Estimated by a model fitted to DFT

At the ML-HSE06 level, the Be_Zr-Y_Hf pair in Hf0.5Zr0.5O2 in hafnia's polar orthorhombic form, with Hf and Zr in alternate (001) planes (remark: shallow levels aren't counted) shows a 0/-1 ionization level above the VBM of 1.05 eV.